Predictions of a model fitted to DFT for possibly hypothetical materials (not simulated directly)

We ran ML-r2SCAN+rVV10 on SrO(100) [Fm-3m] deposited on BaF2(111) [Fm-3m] (remark: this method failed a lab check) and found that its work of separation is 0.5 J/m².